ML estimates for materials that may not exist (not simulated directly).

At the ML-r2SCAN+rVV10 level, Na2Mg2GaRhSe6 (P1) (at T = 300 K) shows a median MFP of heat-carrying phonons of 17.9 nm.